# Learned estimates of DFT results for materials that may not exist (not calculations)

formula, space group, system, method, percentage share of four-phonon interactions in the scattering of heat-conducting phonons
Y2Hf2O5Te2, I4/mmm, at 300 K, ML-r²SCAN+rVV10, 7
Cs2UAs2O9, Pmmn, at 300 K, ML-r2SCAN, 29